Estimates, from a fitted model

# ML-estimated hardness [gigapascals]; ML-estimated enthalpy of formation [eV/atom]
V0.72Ge3.28, 5.6 -0.06
CrFeAlCoCu, 4.1 -0.13
YRh4, 4.1 -0.38
BSbMo, 9 -0.20
Ni4PbGe3, 3.4 -0.25
Ba3Si2P4, 3.8 -1.01
Tl3PO3, 1.5 -1.41
Y3Ge3Rh2, 6.0 -1.00